Learned estimates of DFT results for known or invented materials (not calculations).

1. a-Si–Zr–O (20 at.% Si, 13.3 at.% Zr and 66.7 at.% O): ML-r2SCAN (remark: a learned potential made the glass) static dielectric constant 8.5